compound  symmetry  functional  low-frequency dielectric constant
Si7Ni3P6O14  F-43m  ML-r2SCAN, with HSE06's ε∞  6.9